Approximate values: calculated results with some random noise added.

Based on approximate HSE06, the segregation energy (from the interior of Al0.25Ga0.75As) for Zn in place of Al or Ga at the interface of Al0.25Ga0.75As on GaAs(001) (1.56×10¹⁴ per cm²) is estimated at about -0.01 eV.
The approximate HSE06+SOC functional places the shift of the electron barrier for Se for Si in the film (site 4, with 6 Ti and 1 Si as neighbours) at a contact of amorphous Ti0.50Si0.50 on Si, sample 6 at about -0.01 eV.
The value we adopt for the approximate HSE06 metastable transition level above valence band (+2/+1) of H in an interstitial position paired with a substitutional O impurity at the N site in AlN is 3.67 eV.
For a Sb3Ru electrode on a-HfO2 (remark: a learned potential made the glass), the unrelaxed work of separation expected from approximate r2SCAN is 0.13 J/m².
